Estimates for ideal, clean interfaces

ML-estimated r2SCAN+rVV10 gives monoclinic Ni$_3$Sn$_4$(100)/WC-type ZrTe(11$\bar{2}$0) an interfacial work of separation of 1.92 J m-2.
ML-estimated r2SCAN+rVV10 predicts that I4/mcm Ta5Si3(110) on Pm-3m TmTl(100) has an interfacial work of separation of 3.21 J m-2.